lanthanum yttrium titanium oxide LaYTi₂O₆ [Pmc2₁] by ML-r2SCAN+U -> hole effective mass mh* 9.8 mₑ
CdScBr3 [R-3] by ML-r2SCAN+rVV10 -> hole effective mass mh* 1.51 mₑ
K-Mg-Zn-Sn compound K₄MgZnSn₂ [C2/m] by ML-r2SCAN -> hole effective mass mh* 1.11 mₑ
Cs3K6CoTeAs2S10 [P-1] by ML-r2SCAN+rVV10 -> hole effective mass mh* 14.4 mₑ
lithium vanadium iodide LiVI₂ [R3m] by ML-r2SCAN+rVV10 -> hole effective mass mh* 5.0 mₑ
radium cadmium tantalum oxide Ra₃CdTa₂O₉ [P3̄m1] by ML-r2SCAN -> hole effective mass mh* 1.79 mₑ
SrLa2VO6 [P21/c] by ML-r2SCAN+U -> hole effective mass mh* 9.6 mₑ
cesium sodium lanthanum chloride CsNa₂LaCl₆ [Pm] by ML-r2SCAN+rVV10 -> hole effective mass mh* 6.4 mₑ
rubidium vanadium chloride Rb₂VCl₄ [I4/mmm] by ML-r2SCAN+U+rVV10 -> hole effective mass mh* 16.4 mₑ
strontium holmium manganese nitride SrHoMnN₄ [P2₁/m] by ML-r2SCAN -> hole effective mass mh* 2.32 mₑ
As₂Ge [P2₁3] by ML-HSE06 with spin-orbit coupling where it matters, averaged at 300 K -> direction-averaged hole mass from HSE06 0.52 mₑ
B₂Cl₈CsRb [R3̄] by ML-r2SCAN+rVV10 -> hole effective mass mh* 11.7 mₑ
Rb4WH7 [C2/m] by ML-r2SCAN+U -> hole effective mass mh* 21.3 mₑ
Cs2La2PaS6 [C2/m] by ML-r2SCAN+rVV10 -> hole effective mass mh* 43 mₑ
SbAtPb7Br10 [Pnnm] by ML-r2SCAN+rVV10 -> hole effective mass mh* 0.54 mₑ
rubidium silver cerium telluride Rb₃AgCe₂Te₆ [C2/m] by ML-r2SCAN+rVV10 -> hole effective mass mh* 2.41 mₑ